Ta2Pd9Al (P4/mmm); ML-r²SCAN; bare plasma frequency ω$_{pl}$: 2.53 eV